Surrogate-model predictions for known or invented materials.

## CuRuCl6 in C2/m
ML-r²SCAN+rVV10 results
effective hole mass: 3.5 m_e